Task: estimate the ML-r2SCAN+rVV10 with HSE06 band edges result for a CaAgP(10-10)/Sr4As2O(001) heterostructure.
Answer: valence band offset of CaAgP with respect to Sr4As2O 1.24 eV

Q: What does ML-r2SCAN+rVV10 give for Sr(001) on a FeB-structured HfSi(111) substrate (remark: this method failed a lab check)?
A: The work of separation is 1.52 J/m².

Q: What does ML-r²SCAN give for W12RuCr7O48 (space group P1)?
A: The ΔE_f is -2.26 eV/atom.

Task: estimate the ML-DD-RSH-CAM result for antisite O on the Hg sublattice in ordered Mg0.75Hg0.25O (space group P-43m) (remark: further charges may be stable).
Answer: charge-state transition level (+/0) referenced to the VBM 1.90 eV

Q: What does an ML model of a dielectric-dependent hybrid with spin–orbit coupling give for the β-Ga1.25Al0.75O3/β-Ga0.75Al1.25O3 interface, strained to β-Al0.25Ga1.75O3 (010) (remark: this method failed a lab check)?
A: The valence band offset of β-Al0.75Ga1.25O3 with respect to β-Al1.25Ga0.75O3 is 0.09 eV.

Q: What does an ML model of a learned potential give for melt-quenched amorphous AsSbTeSe (atomic ratio As:Sb:Te:Se = 29:16:20:35)?
A: The mass density (ρ) is 4.96 g/cc.

Q: What does ML-r²SCAN give for Pb2ZrO4 (space group Pbam)?
A: The isotropic average of the lattice thermal conductivity tensor at room temperature without isotopic disorder (phonon Boltzmann equation, r2SCAN meta-GGA) is 2.41 W m⁻¹ K⁻¹.

Q: What does ML-r²SCAN give for a Hg2Rh4Fe2ScH(001) slab (space group I4/mmm)?
A: The workfunction is 4.36 eV.

Task: estimate the ML-r2SCAN+D3 result for melt-quenched amorphous SiSbSeS (atomic ratio Si:Sb:Se:S = 15:5:58:22) (remark: a learned potential made the glass).
Answer: estimated electronic band gap ignoring tail states 1.88 eV

Q: What does ML-HSE06 give for a BiTlLiCl5(20-1) slab (space group C2/c) (from the bulk band edges)?
A: The ionization potential (IP) is 7.46 eV.

Task: estimate the ML-r²SCAN result for a neutral missing N atom in ZrThN2 (space group R-3m) (nitrogen-rich environment).
Answer: ΔE_f 4.11 eV

Task: estimate the ML-r2SCAN on a learned potential's paths result for N vacancy (v_N) diffusion in MAX-phase GaTi2N (path: the easiest).
Answer: activation energy for migration 3.60 eV